Estimates, from a fitted model

Columns: ML-estimated thermal conductivity [W/(m K)]; ML-estimated enthalpy of formation [eV per atom]; ML-estimated Debye temperature [K]; ML-estimated melting point T_m [kelvins]
Fe4Gd2O9 = 4.5 -2.46 496 1800
CaSiTe4Ag2 = 0.52 -0.54 152 1100
Rh4CeN12 = 15 0.06 496 1400
MgFeHf = 11 -0.14 300 1400
Ca0.39Sr0.61F2 = 3.9 -4.22 408 1600
AgNaSe = 0.78 -0.68 215 1200
cubic SrKF3 (No. 221) = 3.0 -3.68 336 1400
Mo0.97Sc0.03N0.98 = 24 -0.53 639 2200
monoclinic Mg0.999Dy0.001MoO4 (No. 12) = 2.5 -2.43 419 1400
Zn0.84Be0.0072Cd0.0328Mg0.12S = 4.2 -1.10 337 1700
Bi3Cu2 = 17 0.03 145 630